{"compound": "Mn3(FeO3)2", "space_group": "Pnnm", "system": "(011) surface", "method": "ML-r²SCAN+U", "ionization potential (IP) [eV]": 4.51}
{"compound": "CaHfO2(OH)2", "space_group": "P21/c", "system": "(001) surface", "method": "ML-r²SCAN+rVV10", "ionization potential (IP) [eV]": 5.95}
{"compound": "SnTe2", "space_group": "P-3m1", "system": "(0001)-oriented surface", "method": "ML-r²SCAN+rVV10", "ionization potential (IP) [eV]": 5.46}
{"compound": "InS", "space_group": "P63/mmc", "system": "(0001) surface", "method": "ML-r²SCAN", "ionization potential (IP) [eV]": 6.35}